Machine-learning estimates, not calculations

C (Fd-3m), +1 state of C-site Ag with an adjacent C vacancy, diamond-cubic; ML-predicted HSE06; rate-limiting migration barrier: 8.02 eV